Estimated by a model fitted to DFT

α-Al2O3, Li_Al-Zn_Al pair by surrogate HSE06 => fixed-charge binding energy for Li_Al(+1) + Zn_Al(+1) → Li_Al–Zn_Al(+2) 0.11 eV
HfZrO4 (Pc), one O atom in an interstitial position with one Be atom in an interstitial position as its nearest neighbour, an ordered alloy by estimated HSE06 => complex binding energy for total charge +3 -0.18 eV
polar orthorhombic HfO2, substitutional Fe on the Hf site adjacent to one C atom in place of a host O atom by ML-HSE06 => binding energy (positive if they attract) (between neutral defects) 3.64 eV
4H-SiC, substitutional Cu on the C sublattice next to interstitial Cu by ML-predicted HSE06 => binding energy (positive if they attract) (Cu_C(0) + Cu_i(+1) → Cu_C–Cu_i(+1)) 0.96 eV
tetragonal SrTiO3, Li on Ti's site next to P on O's site by ML-HSE06 => complex binding energy for total charge -2 0.68 eV
SiGe, -1 state of interstitially diffusing Cu, ordered zinc-blende by surrogate r2SCAN => activation energy for migration 0.61 eV
wurtzite GaN (P63mc), nearest-neighbor pair of a F_N substitution and Cl replacing a N atom by estimated HSE06 (remark: shallow levels aren't counted) => E(+2/0) − E_VBM 3.02 eV
silicon, Sb_Si substitution next to Y replacing a Si atom by surrogate HSE06 (remark: shallow levels aren't counted) => +2/+1 charge-state transition energy above the VBM 0.08 eV
SnO2, interstitial Ge in charge state +4, rutile by estimated r2SCAN => migration barrier 0.5 eV
zinc-blende GaAs, single Se atom replacing As immediately neighbouring Sc on the Ga sublattice by ML-predicted HSE06 => fixed-charge binding energy for Sc_Ga(0) + Se_As(+1) → Sc_Ga–Se_As(+1) 0.18 eV
monoclinic ZrO2, Nb on Zr's site next to interstitial Fe by surrogate HSE06 => fixed-charge binding energy for Nb_Zr(-1) + Fe_i(0) → Nb_Zr–Fe_i(-1) 0.32 eV
rutile GeO2, first-neighbour pair formed by the C-on-O substitution and C substituting for O by surrogate HSE06 => binding energy for C_O(0) + C_O(+2) → C_O–C_O(+2) 4.83 eV
zinc-blende GaP, I on the P site paired with O in place of one P atom by ML-estimated HSE06 (remark: shallow levels aren't counted) => thermodynamic charge transition level (+1/-1) from the valence band 2.2 eV
α-quartz SiO2, O interstitial beside interstitial Na by ML-HSE06 => pair binding energy (Na_i(+1) + O_i(-1) → Na_i–O_i(0)) 1.59 eV
β-Si3N4, Nb on Si's site next to Se on N's site by surrogate HSE06 => energy gain upon Nb_Si(-1) + Se_N(0) → Nb_Si–Se_N(-1) 1.71 eV
β-Ga2O3, Mo occupying one Ga site paired with the Ca_Ga substitutional defect at nearest-neighbour distance by ML-HSE06 => charge-conserving binding energy for Ca_Ga(-1) + Mo_Ga(+1) → Ca_Ga–Mo_Ga(0) 0.53 eV